Output of a DFT surrogate for possibly hypothetical materials

formula, functional, remark, result
NaN3(01-12) on top of RbHoSe2(10-14), ML-r²SCAN+rVV10 with HSE06 band edges, 4f levels left out, electron barrier from RbHoSe2 into NaN3 0.87 eV
TiO2(101) (P42/mnm) on top of CuInSe2(101), ML-r²SCAN+rVV10 with HSE06 band edges, -, electron barrier from CuInSe2 into TiO2 0.43 eV
CaMg2Bi2(0001) on top of SnWO4(010), ML-r²SCAN+rVV10 with HSE06 band edges, -, electron barrier from SnWO4 into CaMg2Bi2 0.93 eV
"AlAsO4(01-12) on top of trigonal SiO2(10-11), lattice match 2", ML-r²SCAN+rVV10 with HSE06 band edges, -, electron barrier from SiO2 into AlAsO4 -1.73 eV
"AlInP2(100) [zincblende (110)] on top of BaO2(110), lattice match 4", ML-r²SCAN+rVV10 with HSE06 band edges, -, electron barrier from BaO2 into AlInP2 -0.13 eV
InGaN2(110) [wurtzite (10-10)] on top of AgScO2(0001), ML-r²SCAN+rVV10 with HSE06 band edges, -, electron barrier from AgScO2 into InGaN2 -1.93 eV
MgBr2(0001) on top of CuAlSe2(110), ML-r²SCAN+rVV10 with HSE06 band edges, -, electron barrier from CuAlSe2 into MgBr2 1.19 eV
"NaCl(100) on top of YNiBi(110), lattice match 2", ML-r²SCAN+rVV10 with HSE06 band edges, -, electron barrier from YNiBi into NaCl 0.95 eV
SiC2N4(110) on top of hexagonal CdSe(10-10), ML-r²SCAN+rVV10 with HSE06 band edges, -, electron barrier from CdSe into SiC2N4 2.86 eV
BaS(100) on top of BaZnOS(010), ML-r²SCAN+rVV10 with HSE06 band edges, -, electron barrier from BaZnOS into BaS 0.28 eV
"Fddd Ag2SO4(111) on Fm-3m ThO2(111), fit 2", ML-r²SCAN+rVV10 with HSE06 band edges, -, electron barrier from ThO2 into Ag2SO4 -2.35 eV
P-3m1 HfSe2(0001) on P42/mnm NiF2(100), ML-r²SCAN+rVV10 with HSE06 band edges, -, electron barrier from NiF2 into HfSe2 -1.52 eV